# Learned estimates of DFT results for materials that may not exist (not first-principles results)

ML-DFT (r2SCAN) predicts that W3Ir in contact with HfSiO4 (remark: a learned potential made the glass) has a work per unit area to separate the interface without relaxation of 1.8 J/m². ML-DFT (r2SCAN) predicts that Hf36ScSi17C18 (P-6m2) has a shear modulus μ of 114 GPa. ML-DFT (r2SCAN) predicts that a dilute Mn solute in fcc copper has a dissolution energy from the elemental solute of 0.2 eV. an ML model of the study of adsorption in HSE06+D4 (starting from r2SCAN's structures) predicts that ZnAu2Nb(001) surface (P4/mmm) has a CO adsorption energy (HSE06+D4) of -0.8 eV.